Machine-learning estimates, not calculations

| Formula | System | Functional | Result |
|---|---|---|---|
| monoclinic HfO2 | Lu on Hf's site next to interstitial Be | estimated HSE06 | charge-conserving binding energy for Lu_Hf(-1) + Be_i(+2) → Lu_Hf–Be_i(+1) 0.67 eV |
| 4H-SiC | B_Si-F_C pair | surrogate HSE06 | fixed-charge binding energy (q = 0) 1.64 eV |